Predictions of a model fitted to DFT (not calculations)

When glassy Hf0.57Ba0.43O0.628N0.628 is calculated with ML-r2SCAN+rVV10 (remark: a learned potential made the glass), the formation energy is -2.43 eV/atom.
We ran ML-r2SCAN+rVV10 with HSE06 band edges on cubic Ca(110) on a cubic Sc2O3(110) substrate (remark: this method failed a lab check) and found that its electron barrier is 0.89 eV.
When BaGa2Si2O8(1 0 1) (space group C2/c, monoclinic) is calculated with ML-r2SCAN, the ionization energy is 6.45 eV.
We ran ML-r2SCAN on a solid solution of germanium in copper at a temperature of 500 K and found that its free energy of segregation to grain boundaries is -0.39 eV.
We ran an ML model of a learned potential on glassy As16Si12Se72 and found that its density is 3.77 g/cm³.
We ran ML-r2SCAN+rVV10 on Ag5S3(0 1 0) (space group Pc, monoclinic) and found that its surface energy is 0.52 J/m2.
When BaCaTi2Si3O12 (space group P-1, triclinic) (temperature: 300) is calculated with ML-r2SCAN+rVV10, the mean lattice thermal conductivity with one isotope of each element at 300 K by the Boltzmann equation in r2SCAN is 3.7 W/(m K).
When CaAu2In (space group Fm-3m, cubic) is calculated with ML-r2SCAN, the bulk modulus is 75 GPa.
We ran ML-r2SCAN+rVV10 on In2TeSe2 (space group I41md) (at 300 K) and found that its isotopically pure lattice thermal conductivity is 1.22 W/(m K).
We ran ML-r2SCAN+rVV10 with HSE06 band edges on arsenic at the selenium position in SiSe2 (space group P21/c, monoclinic) (remark: further charges may be stable) and found that its transition level above valence band (0/-1) is 1.71 eV.
When Ti3Tl on an a-ZrO2 substrate, interfacial oxygen 2 nm⁻² is calculated with ML-r2SCAN (remark: a learned potential made the glass; this method failed a lab check), the effective work function is 3.70 eV.
We ran ML-r2SCAN on melilite-type Ba2MgSi2O7 (300 K) and found that its isotopically pure lattice thermal conductivity is 3.8 W/(m K).